Machine-learning estimates, not calculations

ML-estimated r²SCAN+rVV10 predicts that R-3m NaHoS2(10-14) on Cmce KO(110) has a W_sep of 0.68 J/m².